Estimated by a model fitted to DFT

{"compound": "4H-SiC", "space_group": "P6_3mc", "system": "complex formed by an aluminum atom occupying a carbon lattice site and a vanadium atom occupying a silicon lattice site", "method": "ML-estimated DFT-HSE06", "binding energy (positive if they attract) (Fermi level at mid-gap) [eV]": 1.21}
{"compound": "wurtzite GaN", "system": "carbon–yttrium defect pair (CN–YGa)", "method": "ML-DFT-HSE06", "binding energy (positive if they attract) (Fermi level at the conduction band's bottom) [eV]": -0.43}
{"compound": "corundum Al2O3", "system": "phosphorus–vacancy pair moving on the oxygen sublattice, singly positive", "method": "ML-DFT-r2SCAN", "migration barrier [eV]": 2.8}
{"compound": "zinc-blende InP", "space_group": "F-43m", "system": "interstitial K next to interstitial O", "method": "estimated DFT-HSE06", "binding energy (positive if they attract) (between neutral defects) [eV]": 0.26}